Values estimated by a neural network:

With ML-r2SCAN, quasi-harmonic to first order, we obtain for Mo4Co2C (Fd-3m) an α_V/3 at 300 K (r2SCAN) of 7 10⁻⁶/K.

Calculations on Ga1 Ge1 K1 S4 (P2_1, no. 4) with ML-r2SCAN, quasi-harmonic to first order yield an α_V/3 at 300 K (r2SCAN) of 22 10⁻⁶/K.

With ML-r2SCAN, quasi-harmonic to first order, we obtain for Ti4NbMo5 (P4/mmm) an α_V/3 at 300 K (r2SCAN) of 7 10⁻⁶/K.

Calculations on Bi2 Pd8 Sb1 (C2/m, no. 12) with ML-r2SCAN, quasi-harmonic to first order yield an α_V/3 at 300 K (r2SCAN) of 16 10⁻⁶/K.